# Machine-learning estimates for known or invented materials (not first-principles results)

Calculations on Zn2Au4Si3 [Cmce] with ML-r²SCAN yield a least unscreened plasma energy over polarisations of 3.7 eV.